Machine-learning estimates, not calculations

monoclinic HfO2, 1NN complex of interstitial O with a single Hf vacancy
functional: surrogate HSE06
binding energy (positive if they attract) (between neutral defects): 1.94 eV

wurtzite GaN, nearest-neighbour configuration of one Sr atom in place of a host Ga atom and substitutional F on the N site
functional: ML-predicted HSE06
binding energy (attraction positive) for F_N(0) + Sr_Ga(-1) → F_N–Sr_Ga(-1): 1.27 eV

3C-SiC, nearest-neighbor pair of a K interstitial and a vacant C site
functional: ML-estimated HSE06
Fermi-level-dependent binding energy at the conduction band's bottom: 1.47 eV

diamond, interstitial Co next to interstitial Cr
functional: ML-estimated HSE06
equilibrium binding energy at the conduction band's bottom: 2.26 eV

α-quartz SiO2, first-neighbour pair formed by the Cu interstitial and Na occupying one Si site
functional: surrogate HSE06
pair binding energy at total charge 0: 3.19 eV

theta-Al2O3 (C2/m), single Al atom replacing O and Na substituting for Al on neighbouring sites
functional: estimated HSE06
binding energy of the pair in charge state -1: 2.12 eV

hafnon, HfSiO4, rhenium replacing a silicon atom next to zinc in place of one silicon atom
functional: ML-estimated HSE06
stabilization energy of the pair in Re_Si(0) + Zn_Si(-2) → Re_Si–Zn_Si(-2): 0.14 eV

monoclinic ZrO2 (P21/c), Li at an interstitial site with interstitial O as its nearest neighbour
functional: surrogate HSE06
binding energy (positive if they attract) (Li_i(+1) + O_i(-2) → Li_i–O_i(-1)): 0.85 eV

β-Ga2O3, Sn_Ga substitutional defect with the Cu_i defect as its nearest neighbour
functional: ML-predicted HSE06
binding energy in the neutral charge state: 0.84 eV